Estimates, from a fitted model

Table. ML-estimated formation enthalpy [eV/atom].
BrBNb: -0.9
Rb4ScBr3F22: -2.0
CaCr₂ZnSe₂O₉: -1.9
Y₂₆Zr₉Ru₈: -0.28
SrCdSi: -0.39
NdDyO₃: -3.8
K₂ZrSe₃: -1.6
cubic LuNi₃ (Pm3̄m, No. 221): -0.41